Properties predicted by machine learning for materials that may not exist (not calculations).

amorphous Ta<sub>13.7</sub>Al<sub>11.8</sub>Nb<sub>6.4</sub>O<sub>68.1</sub> / ML-r2SCAN+rVV10 (remark: a learned potential made the glass) / density 5.6 g/cm³
CuCl(110) with a SrO(100) overlayer, fit 2 / ML-r2SCAN+rVV10 with HSE06 band edges / valence offset (film less substrate) -0.7 eV